ML-DFT (r2SCAN) gives the (01-11) surface of Nb3W4Cr (P-3) a work function Φ of 3.96 eV.
ML-DFT (r2SCAN) gives a (110)-oriented cubic InCu4Ca surface (No. 216) a work function Φ of 3.73 eV.
ML-DFT (r2SCAN) gives a (010)-oriented monoclinic Cu2Al3Dy2 surface (No. 12) a work function Φ of 3.93 eV.
ML-DFT (r2SCAN) gives a (110)-oriented orthorhombic Te12Mo3IrW2 surface (No. 31) a work function Φ of 4.76 eV.
ML-DFT (PBEsol) predicts that a (11-22)-oriented hexagonal Zr5ScCu3Sb3Ir surface (No. 193) has a work function Φ of 3.85 eV.
ML-DFT (r2SCAN) gives a (001)-oriented tetragonal ThLa4Po5 surface (No. 87) a work function Φ of 2.74 eV.
ML-DFT (r2SCAN) gives a (110)-oriented tetragonal BIrZn surface (No. 123) a work function Φ of 4.75 eV.
ML-DFT (r2SCAN) predicts that a (20-21)-oriented trigonal Hf2Sc6O surface (No. 164) has a work function Φ of 3.44 eV.
ML-DFT (r2SCAN) gives a (103)-oriented tetragonal Co2ScB2 surface (No. 139) a work function Φ of 4.24 eV.
ML-DFT (r2SCAN) gives a (40-1)-oriented monoclinic YAg3Se4 surface (No. 12) a work function Φ of 5.41 eV.
ML-DFT (r2SCAN) predicts that the (111) surface of GdAu (P4/mmm) has a work function Φ of 3.12 eV.
ML-DFT (r2SCAN) predicts that a (100)-oriented tetragonal AlIn3Sr surface (No. 107) has a work function Φ of 3.79 eV.